Crystal; Symmetry; System; Method; Remark; Result
Zr3O3N2; Cmc2_1, No. 36; (3 1 0) facet; ML-r²SCAN+rVV10; -; ionization energy 5.19 eV
ReCa2LiN4; P2_1/m, No. 11; point defect V_{Li}; ML-r²SCAN with HSE06 band edges; further charges may be stable; transition level ε(0/−1) measured from the VBM 0.53 eV
BiTi12ZrC9; P4_2/m, No. 84; -; ML-DFT (r2SCAN); -; B0 183 GPa
Pnma SrV2O6(101) on Cmc21 BaZnF4(010); -; -; ML-r²SCAN+rVV10 with HSE06 band edges; -; valence band offset (SrV2O6 relative to BaZnF4) 1.48 eV
HgRbCsBr4; P422, No. 89; -; ML-r²SCAN+rVV10; -; electron effective mass m* 0.48 mₑ
Ga12SiNi2Pt3W6; P4_2/nnm, No. 134; -; ML-DFT (r2SCAN); -; plasma energy 3.27 eV
Rb2Tl2CdTeS8; Pnma; -; ML-hybrid DFT (HSE06); -; estimated bandgap 1.85 eV
Mg3YAsP2; P2_1/m, No. 11; -; ML-hybrid DFT (HSE06); -; estimated bandgap 1.19 eV
CuSb7H2O19; Ccce, No. 68; -; ML-DFT (r2SCAN); -; B0 162 GPa
KTaO3/Sr0.5Pb0.5Hf0.5Ti0.5O3 interface, coherently strained to (001)-oriented SrZr0.75Sn0.25O3; -; -; an ML model of a dielectric-dependent hybrid with spin–orbit coupling; this method failed a lab check; conduction band offset (Sr0.5Pb0.5Hf0.5Ti0.5O3 relative to KTaO3) 0.64 eV
VSr3Se5; Pnma, No. 62; selenium vacancy (v_{Se}) diffusion, ion charge: -2, path: the easiest; ML-r²SCAN+rVV10 on a learned potential's paths; -; migration energy barrier 0.65 eV
ordered Mn4Sb2.5P0.5; I-4, No. 82; -; ML-hybrid DFT (HSE06); -; estimated bandgap 0.00 eV
InAu2Y2; P4/mbm, No. 127; Au_Y + Y_Au antisite pair, charge: 0; ML-DFT (r2SCAN); -; energy cost of swapping two nearby atoms 2.71 eV
Ta3SPt2; P-3m1, No. 164; (0001) facet; ML-DFT (r2SCAN); -; vacuum work function 4.87 eV
Zn2IrY3; Cmmm, No. 65; -; ML-DFT (r2SCAN); -; B0 83 GPa
CuMgLa6; I4/mmm, No. 139; -; ML-DFT (r2SCAN); -; estimated bandgap 0.00 eV